A fitted model's guesses for real and hypothetical materials (not first-principles results)

GdCu3AgI4Cl3 (R-3m)
functional: ML-HSE06
predicted band gap: 3.0 eV

Zn2SnCN4 (Pmn21), (010) facet, from the bulk band edges
functional: ML-HSE06
ionization potential: 6.1 eV